Estimated by a model fitted to DFT

## wurtzite AlN, (Sc(Al) + Fe(i)) complex
ML-hybrid DFT (HSE06) results
remark: shallow levels aren't counted
transition level below conduction band (+2/+1): 4.41 eV

## 2H-WSe2 [P6_3/mmc], (Ca(W) + Re(W)) complex
estimated hybrid DFT (HSE06) results
remark: shallow levels aren't counted
transition level below conduction band (-1/-2): 0.44 eV